According to ML-r²SCAN shifted to the HSE06 gap, Ba2Ag2AlF12 (space group P-1) has a linear absorption coefficient (direct transitions, 589 nm) of 3 per μm. According to ML-r²SCAN+U shifted to the HSE06 gap, LaInCr2O8 (space group I-4m2) has a linear absorption coefficient (direct transitions, 589 nm) of 0 per μm. According to ML-r²SCAN shifted to the HSE06 gap, Ta2FeIrGeSb (space group Pmn21) has a linear absorption coefficient (direct transitions, 589 nm) of 1 per μm. According to ML-r²SCAN shifted to the HSE06 gap, Na4Ga3PtSe4S4 (space group P2_1/c) has a linear absorption coefficient (direct transitions, 589 nm) of 2 per μm.